Surrogate-model predictions

1. wurtzite GaN (P63mc), B on Ga's site next to interstitial Ni: ML-estimated HSE06 (remark: shallow levels aren't counted) (1+/0) defect level below the bottom of the conduction band 1.27 eV
2. c-silicon, arsenic on a lattice site neighboring an interstitial copper atom (As_Si–Cu_i): ML-HSE06 (remark: shallow levels aren't counted) (1+/0) defect level below the bottom of the conduction band 0.38 eV
3. wurtzite aluminum nitride (P63mc, no. 186), aluminum-site iron neighboring an interstitial hydrogen atom (Fe_Al–H_i): estimated HSE06 (remark: shallow levels aren't counted) (1-/2-) defect level below the bottom of the conduction band 1.41 eV
4. zinc-blende Si0.5Ge0.5, interstitial fluorine atom neighboring an interstitial manganese atom (F_i–Mn_i), an ordered alloy: ML-HSE06 (remark: shallow levels aren't counted) (1+/0) defect level below the bottom of the conduction band 0.6 eV
5. 4H-silicon carbide (P63mc, no. 186), carbon-site copper neighboring an interstitial nitrogen atom (Cu_C–N_i): surrogate HSE06 (remark: shallow levels aren't counted) (0/1-) defect level below the bottom of the conduction band 1.46 eV
6. m-hafnium oxide, oxygen-site nitrogen neighboring oxygen-site tellurium (N_O–Te_O): estimated HSE06 (remark: shallow levels aren't counted) (7+/5+) defect level below the bottom of the conduction band 4.88 eV
7. sphalerite (zinc sulfide), zinc-site hafnium neighboring zinc-site tantalum (Hf_Zn–Ta_Zn): ML-predicted HSE06 (remark: shallow levels aren't counted) (3+/2+) defect level below the bottom of the conduction band 1.47 eV
8. antiferrodistortive SrTiO3, In on Ti's site next to K on Ti's site: surrogate HSE06 (remark: shallow levels aren't counted) (2-/4-) defect level below the bottom of the conduction band 1.82 eV
9. monoclinic ordered Hf0.5Zr0.5O2 (Pc, no. 7), zirconium-site barium neighboring hafnium-site tungsten (Ba_Zr–W_Hf), an ordered alloy: surrogate HSE06 (remark: shallow levels aren't counted) (3-/4-) defect level below the bottom of the conduction band 0.42 eV
10. cubic diamond (carbon), tin on a lattice site neighboring zinc on a lattice site (Sn_C–Zn_C): ML-HSE06 (remark: shallow levels aren't counted) (1-/2-) defect level below the bottom of the conduction band 0.45 eV
11. hexagonal germanium dioxide, oxygen-site selenium neighboring an interstitial nickel atom (Se_O–Ni_i): ML-HSE06 (remark: shallow levels aren't counted) (3+/2+) defect level below the bottom of the conduction band 5.31 eV
12. hexagonal La2O3 (P-3m1), Fe on La's site next to P on O's site: estimated HSE06 (remark: shallow levels aren't counted) (7+/5+) defect level below the bottom of the conduction band 3.96 eV
13. monoclinic gallium oxide, oxygen-site tellurium neighboring an interstitial carbon atom (Te_O–C_i): ML-predicted HSE06 (remark: shallow levels aren't counted) (2+/1+) defect level below the bottom of the conduction band 1.75 eV
14. Cu2O (Pn-3m), As on Cu's site next to a vacancy of Cu: ML-HSE06 (remark: shallow levels aren't counted) (1+/0) defect level below the bottom of the conduction band 0.89 eV
15. θ-Al2O3 (C2/m), Cl on O's site next to La on Al's site: surrogate HSE06 (remark: shallow levels aren't counted) (2+/1+) defect level below the bottom of the conduction band 6.29 eV
16. cubic calcium fluoride, vacancy on the calcium sublattice neighboring an interstitial nitrogen atom (V_Ca–N_i): ML-predicted HSE06 (remark: shallow levels aren't counted) (0/1-) defect level below the bottom of the conduction band 5.77 eV